Surrogate-model predictions

Crystal & Functional & Remark & Interface separation energy [J/m2] \\
\hline
I-4 Ni3P(110) on F-43m AlP(110) & ML-r2SCAN+rVV10 & this method failed a lab check: work of separation & 1.6 \\
FePt(100) [P4/mmm]/Ti5Si3(0001) [P6_3/mcm] interface & ML-r2SCAN+rVV10 & - & 4.48 \\
BP(110) [F-43m]/MgSb2O6(100) [P4_2/mnm] interface & ML-r2SCAN+rVV10 & - & 3.51 \\
Ba3P4(010) [Fdd2]/MoTe2(0001) [P6_3/mmc] interface & ML-r2SCAN+rVV10 & - & 0.44 \\
P-3m1 Sb2Te(0001) on P63/mmc Ti(0001) & ML-r2SCAN+rVV10 & - & 1.97 \\
Ru(0001) [P6_3/mmc]/V2MoO8(010) [Cmm2] interface & ML-r2SCAN+rVV10 & this method failed a lab check: work of separation & 2.34 \\
P4/mmm FePt(101) on P63mc MoN(10-10) & ML-r2SCAN+rVV10 & - & 2.9 \\
Ti3O(0001) [P-31c]/CrCl3(0001) [R-3] interface & ML-r2SCAN+rVV10 & this method failed a lab check: work of separation & 1.04 \\
SrTl(110) [Pm-3m]/NbN(10-11) [P-6m2] interface & ML-r2SCAN+rVV10 & - & 2.05 \\
MoO2(100) [P2_1/c]/Al4C3(0001) [R-3m] interface & ML-r2SCAN+rVV10 & this method failed a lab check: work of separation & 1.54 \\
LaPt2(110) [Fd-3m]/HoRh(110) [Pm-3m] interface & ML-r2SCAN+rVV10 & - & 2.8 \\
Li3NbO4(100) [I-43m]/Pb2OClF(010) [Cmme] interface & ML-r2SCAN+rVV10 & - & 0.26 \\
LiGa(111) [Fd-3m]/Ti3Al(0001) [P6_3/mmc] interface & ML-r2SCAN+rVV10 & - & 1.9 \\
InSe(0001) [P6_3/mmc]/CaF2(111) [Fm-3m] interface & ML-r2SCAN+rVV10 & - & 0.29 \\
MoSi2(101) [I4/mmm]/La(100) [Fm-3m] interface & ML-r2SCAN+rVV10 & - & 3.07 \\
Pd4S(110) [P-42_1c]/ZrB2(11-20) [P6/mmm] interface & ML-r2SCAN+rVV10 & - & 4.46 \\